Predictions of a model fitted to DFT for materials that may not exist (not first-principles results):

Task: estimate the ML-r2SCAN shifted to the HSE06 gap result for BaP2 (C2/c, #15).
Answer: refractive index at long wavelengths 3.05

Q: What does ML-r2SCAN+rVV10 shifted to the HSE06 gap give for Ca3MgS4 (P4/mmm)?
A: The refractive index at long wavelengths is 2.17.

Q: What does ML-r2SCAN shifted to the HSE06 gap give for Ca9CdO10 (C2/m, #12)?
A: The refractive index at long wavelengths is 1.85.

Task: estimate the ML-r2SCAN+rVV10 shifted to the HSE06 gap result for CsRb3Cr2Bi2 (Pm).
Answer: refractive index at long wavelengths 2.83

Q: What does ML-r2SCAN+rVV10 shifted to the HSE06 gap give for V4H4N4O8 (P-1)?
A: The refractive index at long wavelengths is 2.07.

Q: What does ML-r2SCAN shifted to the HSE06 gap give for Rb3VO3S (Pnma, #62)?
A: The refractive index at long wavelengths is 1.81.

Task: estimate the ML-r2SCAN+U+rVV10 shifted to the HSE06 gap result for RbMgGeI6 (C2, #5).
Answer: refractive index at long wavelengths 2.21

Q: What does ML-r2SCAN shifted to the HSE06 gap give for Rb3Ca3Nb7O20F4 (Imma)?
A: The refractive index at long wavelengths is 1.95.

Task: estimate the ML-r2SCAN+rVV10 shifted to the HSE06 gap result for Rb2SnI2Br4 (I4/mmm, #139).
Answer: refractive index at long wavelengths 1.99

Q: What does ML-r2SCAN+rVV10 shifted to the HSE06 gap give for sodium tetraiodoindate (P2_12_12_1, #19)?
A: The refractive index at long wavelengths is 2.05.

Task: estimate the ML-r2SCAN shifted to the HSE06 gap result for Sr2ErIn3O6 (P4/mmm, #123).
Answer: refractive index at long wavelengths 2.28

Task: estimate the ML-r2SCAN+rVV10 shifted to the HSE06 gap result for Rb2KPaSe4 (P2/m, #10).
Answer: refractive index at long wavelengths 2.19

Task: estimate the ML-r2SCAN+U shifted to the HSE06 gap result for Sr3Mg9Cr6W2O28 (Cmc2_1, #36).
Answer: refractive index at long wavelengths 2.07

Q: What does ML-r2SCAN+rVV10 shifted to the HSE06 gap give for LaAl3Te6 (Pnma, #62)?
A: The refractive index at long wavelengths is 2.91.

Task: estimate the ML-r2SCAN+rVV10 shifted to the HSE06 gap result for Rb3Tm2Cu4I13 (Pn-3, #201).
Answer: refractive index at long wavelengths 2.04

Q: What does ML-r2SCAN shifted to the HSE06 gap give for In2Ti6Ce2O(PO4)12 (R-3)?
A: The refractive index at long wavelengths is 1.77.

Task: estimate the ML-r2SCAN+rVV10 shifted to the HSE06 gap result for Cs2Sr5SnTe2Br10 (P312, #149).
Answer: refractive index at long wavelengths 1.89

Task: estimate the ML-r2SCAN shifted to the HSE06 gap result for LaCuHf2N4 (Cmcm).
Answer: refractive index at long wavelengths 3.07

Q: What does ML-r2SCAN+rVV10 shifted to the HSE06 gap give for Fr2MgSb2Te5 (I4/m, #87)?
A: The refractive index at long wavelengths is 3.19.

Q: What does ML-r2SCAN shifted to the HSE06 gap give for AgMoO2(PO4) (P2_12_12_1, #19)?
A: The refractive index at long wavelengths is 2.02.

Task: estimate the ML-r2SCAN shifted to the HSE06 gap result for AgCuZrS3 (Cmcm, #63).
Answer: refractive index at long wavelengths 3.08

Q: What does ML-r2SCAN+rVV10 shifted to the HSE06 gap give for C16H14N2O4 (P-1, #2)?
A: The refractive index at long wavelengths is 1.83.

Q: What does ML-r2SCAN shifted to the HSE06 gap give for NaCuCdF6 (R-3m, #166)?
A: The refractive index at long wavelengths is 1.61.

Q: What does ML-r2SCAN+rVV10 shifted to the HSE06 gap give for C28H24CoAs6S8 (P-1, #2)?
A: The refractive index at long wavelengths is 2.11.